# Surrogate-model predictions for materials that may not exist (not calculations)

Calculations on Ga4Ir5La2Mg5Pt2 [No. 83] with ML-r2SCAN yield a B/G of 2.6.

Calculations on Au7Ir8NiSn16Tb8 [No. 129] with ML-r2SCAN yield a B/G of 3.1.

With ML-r2SCAN, we obtain for Bi9Co5Pt12Ti6Tm6Zn3 [No. 115] a B/G of 2.6.

Calculations on O5S2TeY7 [No. 12] with ML-r2SCAN+rVV10 yield a B/G of 1.9.

Calculations on AsCoV [No. 62] with ML-r2SCAN yield a B/G of 1.6.

Calculations on AlAs10CuFe3 [No. 2] with ML-r2SCAN yield a B/G of 1.4.

Calculations on Ba9CaLaNb2Pt2 [No. 164] with ML-r2SCAN yield a B/G of 2.0.

With ML-r2SCAN, we obtain for Pt2RuY3Zn3 [No. 129] a B/G of 2.9.